Surrogate-model predictions

ML-predicted r²SCAN+rVV10 run on CrB-type NiB(110)/rhombohedral CuInO2(11-20) (remark: this method failed a lab check: work of separation) finished: work of separation = 1.83 J/m2
ML-predicted r²SCAN+rVV10 run on CsCl-type ThTe(110)/cubic LaPt2(111) finished: work of separation = 2.17 J/m2